Q: What does ML-r2SCAN meta-GGA give for Sr2Pd3 [Cmce]?
A: The absorption of a small sphere in water (400 to 700 nm) is 18.4 μm²/μm³.

Task: estimate the ML-r2SCAN+U result for Ni1 O4 Rh1 [P2/m, No. 10].
Answer: absorption of a small sphere in water (400 to 700 nm) 23.5 μm²/μm³

Q: What does ML-r2SCAN meta-GGA give for Co2 Pt1 Sc1 [R3̄m, No. 166]?
A: The absorption of a small sphere in water (400 to 700 nm) is 12.7 μm²/μm³.

Q: What does ML-r2SCAN meta-GGA give for Al1 Pt5 Se1 [P4/mmm, No. 123]?
A: The absorption of a small sphere in water (400 to 700 nm) is 12.0 μm²/μm³.

Task: estimate the ML-r2SCAN meta-GGA result for Al9 Pt1 Si2 [P4/mmm, No. 123].
Answer: absorption of a small sphere in water (400 to 700 nm) 7.07 μm²/μm³

Task: estimate the ML-r2SCAN meta-GGA result for Ga1 Mg8 Sn6 Sr4 Zn1 [R3m, No. 160].
Answer: absorption of a small sphere in water (400 to 700 nm) 10.1 μm²/μm³

Q: What does ML-r2SCAN meta-GGA give for Dy2 Rh2 Sn1 [P4/mbm, No. 127]?
A: The absorption of a small sphere in water (400 to 700 nm) is 15.4 μm²/μm³.

Q: What does ML-r2SCAN meta-GGA give for Ag15 Ba3 Fe6 Ga6 Pt2 [Amm2, No. 38]?
A: The absorption of a small sphere in water (400 to 700 nm) is 20.4 μm²/μm³.

Q: What does ML-r2SCAN meta-GGA give for NbFe3P2 [Pmc21]?
A: The absorption of a small sphere in water (400 to 700 nm) is 11.7 μm²/μm³.

Q: What does ML-r2SCAN meta-GGA give for Cu1 O6 Pr2 Zn1 [R3̄, No. 148]?
A: The absorption of a small sphere in water (400 to 700 nm) is 22.9 μm²/μm³.

Q: What does ML-r2SCAN meta-GGA give for SmAsS [Pnma]?
A: The absorption of a small sphere in water (400 to 700 nm) is 14.2 μm²/μm³.

Task: estimate the ML-r2SCAN meta-GGA result for Al3 Ga2 Nb14 Pt1 Ti1 [Imm2, No. 44].
Answer: absorption of a small sphere in water (400 to 700 nm) 12.1 μm²/μm³

Q: What does ML-r2SCAN meta-GGA give for Co2 Sc3 Y4 Zn6 [P1, No. 1]?
A: The absorption of a small sphere in water (400 to 700 nm) is 17.7 μm²/μm³.

Task: estimate the ML-r2SCAN meta-GGA result for Hf1 Pd1 Ti1 Zr1 [F4̄3m, No. 216].
Answer: absorption of a small sphere in water (400 to 700 nm) 17.8 μm²/μm³

Task: estimate the ML-r2SCAN meta-GGA result for Au3 Si2 Sr1 [C2/m, No. 12].
Answer: absorption of a small sphere in water (400 to 700 nm) 21.3 μm²/μm³

Q: What does ML-r2SCAN meta-GGA give for Mn2 Ni1 Si1 Sr1 [P4/mmm, No. 123]?
A: The absorption of a small sphere in water (400 to 700 nm) is 17.2 μm²/μm³.